Properties predicted by machine learning for known or invented materials (not simulated directly):

Formula	Symmetry	Functional	Hole mass [m_e]
Ag1 F3	Pnma	ML-DFT-r2SCAN	1.00
Cd2 Li4 P2 Se1	P-3m1	ML-DFT-r2SCAN	0.61
Cd1 Mg4 S5	Cmc21	ML-DFT-r2SCAN	1.99
Cl6 Nb1 Te2	P-1	ML-r2SCAN+rVV10	3.5
Cs6 Ga1 Sb4 Tl1	I222	ML-DFT-r2SCAN	1.67
Br8 Cr1 K5	Cmmm	ML-r2SCAN+U	8.6
Ag3 Al1 O8 P2	C2/m	ML-r2SCAN+U	3.7
Au1 Br4 O12 Tl1	C2	ML-DFT-r2SCAN	9.8